glassy Y0.49Al0.47Sc0.04O1.5 by an ML model of a learned potential -> density 4.17 g/cm^3
SrMg3Si2 [C2/m], neutral Vac_Sr center, Sr-rich by ML-r2SCAN -> E_form 2.75 eV
YNbTeSeI6 [R3] by ML-r2SCAN+rVV10 (remark: without LO-TO splitting) -> highest phonon wavenumber at q = 0 (without LO–TO splitting) 257 cm-1
LaSc2Ga6 [P6/mmm] by ML-r2SCAN -> formation energy per atom -0.65 eV/atom
MnFe64Si63 [Pm-3m] by ML-r2SCAN -> predicted band gap 0.00 eV
Al0.3125Ga0.6875As0.75Sb0.25/InxAl1−xAs (x = 0.5) heterojunction grown on InP(001) by ML-HSE06 + SOC (remark: this method failed a lab check) -> valence band step from In0.5Al0.5As to Al0.3125Ga0.6875As0.75Sb0.25 0.45 eV
P4/nmm SnO(001) on Pmc21 AlGaN2(100) [wurtzite (11-20)] by ML-r2SCAN+rVV10 with HSE06 band edges -> valence band step from AlGaN2 to SnO 1.64 eV
BiGa3Te6 [P-31c], (30-31)-oriented surface by ML-r2SCAN -> ionization potential 5.36 eV
glassy Sb9Se24Si39Te28 by ML-r2SCAN with HSE06's shift (remark: a learned potential made the glass; this method failed a lab check) -> predicted E_g (Tauc) 1.33 eV
enargite-type copper thiophosphate, Ni_Cu center by ML-r2SCAN with HSE06 band edges (remark: further charges may be stable) -> (0/-) acceptor level above the valence band 1.62 eV
BiMnSe2Cl [Pnma], (0 0 1)-oriented surface by ML-r2SCAN -> ionization potential 5.73 eV
YPd3 on AlGaN2(000-1) by ML-r2SCAN with HSE06 band edges (remark: this method failed a lab check) -> Φ_Bn 2.14 eV
ThNi4Al [F-43m] by ML-HSE06 -> predicted band gap 0.00 eV
Rb4Hf5Co2Te9Pb [Pnma], temperature: 300 by ML-r2SCAN+rVV10 -> isotopically pure average lattice thermal conductivity at 300 K (r2SCAN, BTE) 0.63 W/(m K)
K4Rb2Se3S12 [Fdd2] by ML-r2SCAN -> high-frequency dielectric constant ε_∞ 3.73
LaSmGaAlO6 [Pc], Mg_La center, in the growth that favours it most by ML-r2SCAN with HSE06 band edges (remark: further charges may be stable) -> formation energy (E_F = E_g/2) 0.83 eV
amorphous Fe51B35Co14 by ML-r2SCAN (remark: a learned potential made the glass; the modulus is about 15% above a fully relaxed glass's) -> Young's modulus E 214 GPa
TbYGa3Fe2Rh3 [I4/mmm] by ML-r2SCAN -> resistivity ρ at 300 K 44.5 micro-ohm cm
K15Ir5Rh10Se12S18 [C2] by ML-r2SCAN -> conduction-band effective mass 2.04 m_0
RbCuF4 [I4/mcm] by ML-HSE06 -> predicted band gap 4.15 eV
Ca11Al14O32 [C2], N_O center by ML-HSE06 (remark: further charges may be stable) -> (0/-) acceptor level above the valence band 2.42 eV
YSnF7 [P21/c] by ML-HSE06 -> high-frequency dielectric constant ε_∞ 2.13
SrFeP2O7 [P21/c] by ML-r2SCAN+U (remark: without LO-TO splitting) -> highest phonon wavenumber at q = 0 (without LO–TO splitting) 1201 cm-1
amorphous Sb22S56Te22 by ML-r2SCAN+rVV10 (remark: a learned potential made the glass) -> Young's modulus E 19.1 GPa
a-Si26.9Ti4.1Mg3.4O65.5 by ML-HSE06 (remark: a learned potential made the glass) -> predicted E_g including tail states 4.55 eV
KAg(CO2)2 [Fdd2] by ML-r2SCAN -> high-frequency dielectric constant ε_∞ 2.68
InxAl1−xAs (x = 0.9375)/InxAl1−xAs (x = 0.75) heterojunction grown on GaSb(001) by ML-HSE06 + SOC (remark: this method failed a lab check) -> valence band step from In0.75Al0.25As to In0.9375Al0.0625As 0.03 eV
C2H7N7O3 [Fdd2] by ML-HSE06 -> ε(0) 4.20
Rb5Sr3WSb3O16 [P1], neutral Vac_O center, O-rich by ML-r2SCAN -> E_form 2.71 eV
MoRh3 contact on O-terminated diamond(111) by ML-r2SCAN with HSE06 band edges (remark: this method failed a lab check) -> Φ_Bn 3.77 eV
Rb2PdS2 [Immm], neutral Vac_S center, S-rich by ML-r2SCAN -> E_form 2.87 eV
β-Al0.5In0.25Ga1.25O3/β-AlIn0.25Ga0.75O3 on β-Al0.25Ga1.75O3(−201) by an ML model of a dielectric-dependent hybrid + SOC (remark: this method failed a lab check) -> conduction band step from β-Al0.5In0.25Ga1.25O3 to β-AlIn0.25Ga0.75O3 0.37 eV